Estimates for ideal, clean interfaces

V(110)/MgF₂(101) | ML-r²SCAN+rVV10 (remark: this method failed a lab check: a work of adhesion's change between two substrates) | work of separation 0.9 J/m²
Cu(110) [Fm3̄m] grown on SiO₂(101̄0) [P3₂21] | ML-r²SCAN+rVV10 (remark: this method failed a lab check: work of separation) | work of separation 2.1 J/m²
FeNi₃(110) [Pm3̄m] grown on Ti(101̄0) [P6₃/mmc] | ML-r²SCAN+rVV10 | work of separation 5.3 J/m²
LaCd(100) [Pm3̄m] grown on Pd₇Se₂(101̄) [P2₁/c] | ML-r²SCAN+rVV10 | work of separation 3.8 J/m²
P213 CoSi(111) on R-3m NaScO2(0001) | ML-r²SCAN+rVV10 (remark: this method failed a lab check: work of separation) | work of separation 0.9 J/m²
Im-3m V(100) on Ccce AuSn4(001) | ML-r²SCAN+rVV10 | work of separation 3 J/m²
TaO₂(100) [P4₂/mnm] grown on CaPtF₆(112̄0) [R3̄] | ML-r²SCAN+rVV10 (remark: this method failed a lab check: work of separation) | work of separation 2.4 J/m²
TiSi₂(001) [Fddd] grown on MgV₂O₆(001) [C2/m] | ML-r²SCAN+rVV10 (remark: this method failed a lab check: work of separation) | work of separation 1.3 J/m²
NbP(001) [I4₁md] grown on AlAs(110) [F4̄3m] | ML-r²SCAN+rVV10 (remark: this method failed a lab check: work of separation) | work of separation 2.6 J/m²
FeAl₆(001) [Cmcm] grown on MgAu(100) [Pm3̄m] | ML-r²SCAN+rVV10 | work of separation 2.5 J/m²
Pm-3m KZnF3(100) on Fd-3m Ge(100) | ML-r²SCAN+rVV10 | work of separation 0.8 J/m²
Co₂AlSi₂(011̄1) [P3̄m1] grown on K₃As(0001) [P6₃/mmc] | ML-r²SCAN+rVV10 (remark: this method failed a lab check: work of separation) | work of separation 0.7 J/m²